Within ML-DFT (r2SCAN), glassy Ti0.69Ba0.31O1.69 (remark: a learned potential made the glass) is found to have a static dielectric constant ε_0 of 20.
A Mg dopant on a Cu site (Mg_Cu) in As2CuS6TlZn2 [I-42m, #121] was studied in ML-r2SCAN with HSE06 band edges (remark: further charges may be stable), where its (-/0) charge transition level above the VBM equals 1.8 eV.
B4BaTe8 [C2/m, #12] was studied in ML-DFT (r2SCAN), where its enthalpy of formation equals -0.2 eV per atom.
Within ML-r2SCAN+rVV10, a neutral Te vacancy (V_Te) in ScTe3Y [Cmcm, #63] (under tellurium-rich conditions) is found to have a formation enthalpy of 2.9 eV.
ordered Mg2Ga0.875Al0.125PN4 [Cm, #8] was studied in ML-r2SCANh, where its estimated energy gap equals 4.1 eV.
A neutral Te vacancy (V_Te) in Sn2SrTe5 [Pccn, #56] (under tellurium-rich conditions) was studied in ML-r2SCAN+rVV10, where its formation enthalpy equals 0.9 eV.
Zn0.3125Mg0.6875S0.875Se0.125/MgSe0.9375Te0.0625 on Zn0.3125Mg0.6875Se(001) was studied in ML-HSE06 + SOC (remark: this method failed a lab check), where its valence-band edge of Zn0.3125Mg0.6875S0.875Se0.125 above that of MgSe0.9375Te0.0625 equals -0.4 eV.
CuVO3 [P-1] was studied in ML-r2SCAN+U and HSE06, where its electronic dielectric constant equals 6.5.
Within ML-r2SCAN+rVV10, Ag2H14I3Mo11NS2 [P-1, #2] is found to have an electron effective mass m* of 3 m0.
amorphous Fe83B13P4 was studied in ML-DFT (r2SCAN) (remark: a learned potential made the glass), where its ρ equals 7.3 g/cc.
Within ML-DFT (r2SCAN), AsCu3Pd [P2_1/m, #11] is found to have a plasma frequency of 4.6 eV.
Within ML-DD-RSH-CAM, a Ti self-interstitial (Ti_i) in Al2O7Ti2 [C2/m, #12] (remark: further charges may be stable) is found to have a (0/+) charge transition level above the VBM of 5.7 eV.